# Learned estimates of DFT results for known or invented materials

| formula | space group | theory | Poisson's ratio |
|---|---|---|---|
| Zr4TlC2 | P63/mmc | ML-r2SCAN | 0.245 |
| C₁₇H₁₂O₄ | P1̄ | ML-r2SCAN | 0.316 |
| As₃InSc₃Si₂ | P6̄2m | ML-r2SCAN | 0.279 |
| As₈C₄PtTa₁₁Ti₂ | I4/mmm | ML-r2SCAN | 0.279 |
| PdSbV₆ | Pm3̄ | ML-r2SCAN | 0.277 |
| Ge₉H₁₄N₄O | P1̄ | ML-r2SCAN+rVV10 | 0.269 |
| MgY2Se4 | C2/m | ML-r2SCAN+rVV10 | 0.261 |
| MoNZr₃ | Cmcm | ML-r2SCAN | 0.300 |
| RuNi2In3 | P4/mmm | ML-r2SCAN | 0.312 |
| Be₂Cu₂GeO₅ | P2₁/m | ML-r2SCAN+rVV10 | 0.304 |
| Hf10Sn6Sb | P-31m | ML-r2SCAN | 0.279 |
| C₃H₉Al₃NO₁₄Cr₃ | Cc | ML-r2SCAN+rVV10 | 0.250 |
| CaPdPtSn₂ | P4/nmm | ML-r2SCAN | 0.413 |
| SrMg2Sn | R-3m | ML-r2SCAN | 0.224 |
| Ag₃Sc₆Zn | Cm | ML-r2SCAN | 0.321 |
| C₂₄H₄₀Te₂ | Pnna | ML-r2SCAN+rVV10 | 0.282 |